Neural-network predictions (not first-principles results).

[ML-r²SCAN] ZnS(001) with a TiAl overlayer: specific interfacial energy = 0.0 J m-2
[ML-r²SCAN] Re19Ge5 (Pbcm), (102) surface: surface energy σ = 2.4 J m-2
[ML-r²SCAN] Al4SiC3N4 (C2/c): predicted electronic band gap = 1.5 eV
[ML-r²SCAN] ThLiAsO (P4/nmm): electronic dielectric constant = 9
[ML-r²SCAN+rVV10 with HSE06 band edges] film of monoclinic TaSe3(001) on trigonal Ba3MgNb2O9(11-20) (remark: this method failed a lab check): Schottky barrier Φn = 1.5 eV
[ML-r²SCAN] BaCa2LaPd (P4/mmm): average linear thermal expansion coefficient at 300 K = 14 ppm/K
[ML-HSE06 + spin-orbit coupling] AlN/In0.3125Al0.625Ga0.0625N heterojunction, (0001) orientation, at the in-plane lattice constant of GaN (remark: this method failed a lab check): valence band offset of AlN with respect to In0.3125Al0.625Ga0.0625N = -0.5 eV
[ML-r²SCAN+rVV10] CuMnAu4(102) slab (P21/c): surface energy σ = 1.4 J m-2
[ML-r²SCAN] ordered PdGe0.5Si0.5(104) slab (Pmc21): surface energy σ = 1.2 J m-2
[ML-r²SCAN+rVV10] a-Al0.58B0.31Zr0.11OxNy (N/(N+O) = 0.11) (remark: a learned potential made the glass): formation energy per atom = -2.8 eV per atom
[ML-r²SCAN] La2AlRhO6(100) slab (P21/m): surface energy σ = 1.5 J m-2
[ML-HSE06 + spin-orbit coupling] In0.4375Ga0.5625As/AlAs0.125P0.875 heterojunction, (110) orientation, at the in-plane lattice constant of GaP (remark: this method failed a lab check): valence band offset of In0.4375Ga0.5625As with respect to AlAs0.125P0.875 = 1.4 eV
[an ML model of a dielectric-dependent hybrid + spin-orbit coupling] β-In0.25Ga1.75O3/β-AlGaO3 heterojunction, (−201) orientation, at the in-plane lattice constant of β-Al0.75In0.5Ga0.75O3 (remark: this method failed a lab check): valence band offset of β-In0.25Ga1.75O3 with respect to β-AlGaO3 = 0.2 eV
[ML-r²SCAN] AlGaSb2(001) with a ScIn3 overlayer: specific interfacial energy = 0.3 J m-2
[ML-r²SCAN with HSE06's shift] a-As42Ge6Se28Te24 (remark: a learned potential made the glass; this method failed a lab check): predicted Tauc bandgap Eg = 1.0 eV
[ML-HSE06] Ba2Ca4CdO11 (C2/m): predicted electronic band gap = 4.4 eV
[ML-r²SCAN with hybrid band edges] a-Ta0.8Si0.2O1.46N0.63/MoSe2 monolayer stack (remark: a learned potential made the glass; this method failed a lab check): conduction band offset (Ta0.8Si0.2O1.46N0.63 minus MoSe2) = 0.4 eV
[ML-r²SCAN+rVV10] Sr3La2Pt4Zn2 (P-3m1): B0 = 53 GPa
[ML-r²SCAN] largely disordered La3Ru deposited on a-Al2O3, interfacial oxygen 7 nm⁻² (remark: a learned potential made the glass; this method failed a lab check): effective workfunction Φ_eff = 3.0 eV
[ML-HSE06] Ba2DyCu2GaO7 (Ima2) (remark: 4f levels left out): predicted electronic band gap = 2.7 eV
[ML-r²SCAN] a-Al0.67Si0.27La0.06O1.635 (remark: a learned potential made the glass): predicted band gap including tail states = 4.3 eV
[ML-HSE06] GdMo16O44 (P1): formation energy per atom = -1.9 eV per atom
[ML-r²SCAN] ScAs on β-Ga2O3(001): specific interfacial energy = -1.5 J m-2
[ML-r²SCAN+D4] Mg2Al3V3Cd6Te11 (C2/m): formation energy per atom = -0.5 eV per atom
[ML-r²SCAN+rVV10] CdAs2Cl2 (R-3m), neutral Vac_Cl, Cl-rich chemical potentials: formation enthalpy = 3.1 eV
[ML-r²SCAN+rVV10] cubic ThSe(100) covered by rhombohedral Pt3Te4(0001) (remark: this method failed a lab check): work of separation = 1.3 J m-2
[ML-r²SCAN] RhNi2Zn(311) slab (Fm-3m): E_vac − EF = 4.5 eV
[ML-r²SCAN] Cu2Cr3TeS4 (P6/mmm): formation energy per atom = -0.6 eV per atom
[ML-r²SCAN] Hf3Mn2Ga(101) slab (P4/mmm): surface energy σ = 2.2 J m-2
[ML-r²SCAN+rVV10] R-3m NaScO2(10-14) on I-42d AgAlTe2(110) (remark: this method failed a lab check): work of separation = 0.6 J m-2
[ML-r²SCAN+rVV10] SnO monolayer in contact with 1T-TaSe2: unrelaxed separation energy per unit area = 0.2 J m-2
[ML-r²SCAN] Ba9Tl2ZnSnO30 (P1), T/K = 300: κ_lat without phonon-isotope scattering = 1.1 W/(m·K)